# A fitted model's guesses (not simulated directly)

At the ML-r²SCAN + spin-orbit coupling level, AgLaSe2 (P-421m) shows a valence-band spin splitting Δ_v of 0.12 meV. According to ML-r²SCAN + spin-orbit coupling, Bi3TaO7 (C2221) has a valence-band spin splitting Δ_v of 0.46 meV. At the ML-r²SCAN + spin-orbit coupling level, Rb3PO3F2 (Fmm2) shows a valence-band spin splitting Δ_v of 0.03 meV. At the ML-r²SCAN + spin-orbit coupling level, Ag3Bi3TiTe8 (R-3m) shows a valence-band spin splitting Δ_v of 0.00 meV.